Note: every value here is a machine-learned estimate of the named method's result; none was calculated or measured. Some random noise has been added.

Evaluating the total binding energy (neutral cluster relative to all its separate neutral parts, positive if bound) for a vacancy decorated with one B and one Se on adjacent substitutional sites in germanium with ML-estimated HSE06 gives about 2.61 eV.
Note that the ML-estimated r2SCAN+rVV10 film-substrate work of separation (including relaxation, with the impurity remaining on the surface where it is more stable) for a layer of Sr(111) on a substrate of TaN-ended ε-Fe2N-type Ta2N(-12-11) with P at an areal density of 11.8 nm^-2 sandwiched between them (remark: this method has passed no lab check, and failed one on pairs that react) is 2.7 J/m2.
Based on ML-estimated r2SCAN, the segregation energy (dopant energy at the best interface site minus that inside the semiconductor) for the Sc interstitial sitting between the PtSn2 film and the Si(001) surface (remark: an idealized interface) is estimated at -3.1 eV.
For reference, the ML-estimated r2SCAN bulk-to-interface transfer energy (dopant energy at the best interface site minus that in the semiconductor) for an extra Sc atom between lattice sites where ErAs (rock salt) meets Ge(110) (remark: an idealized interface) is about -1.3 eV.
ML-estimated r2SCAN | the Pt2Si (ThH2 type)/SiGe(001) interface with the N-on-Si substitution (remark: an idealized interface) | bulk-to-interface transfer energy (dopant energy at the best interface site minus that in the semiconductor) | 0.47 eV
[ML-estimated HSE06] The pairing energy (isolated neutral defects minus neutral pair, positive if bound) for substitutional Hf on the Ge site paired with W at an interstitial site at nearest-neighbour distance in SiGe, ordered as zinc blende (the real alloy is random) is 0.9 eV.
In the ML-estimated r2SCAN description of the Cr(110)/rock salt-type ZrN(110) junction incorporating 13.5 atoms of B per square nanometre (remark: not checked against measurements), the work of separation (relaxed separated slabs minus the joined interface, per unit area, with the impurity on its preferred side) is about 4.2 J/m2.
Modelling an interface between NiSi2 (fluorite type) and Si(110) containing H at an interstitial site (remark: an idealized interface) with ML-estimated r2SCAN, one finds that the segregation energy (final minus initial energy as the dopant leaves the semiconductor interior for the best interface site) is about -0.47 eV.
ML-estimated HSE06 | one Ni atom in an interstitial position with a single W interstitial as its nearest neighbour in SiGe, ordered as zinc blende (the real alloy is random) | neutral-pair binding energy | about 0.8 eV
We consider interstitial C trapped by a vacancy whose nearest neighbours include two Be in Ge, for which the ML-estimated HSE06 sequential binding energy (energy with which the preformed neutral cluster holds one further neutral interstitial) is about 4.79 eV.
Q: What is the ML-estimated HSE06 defect-pair binding energy for a single Cd atom replacing Si and a single P atom replacing Si on neighbouring sites in Si3N4 (P63/m) (remark: all defects neutral)? A: 5.1 eV.
In ML-estimated HSE06, the binding energy (separated minus paired, all defects neutral) associated with one Hf atom in an interstitial position paired with vanadium on the Ge sublattice at nearest-neighbour distance in germanium is about 2.09 eV.
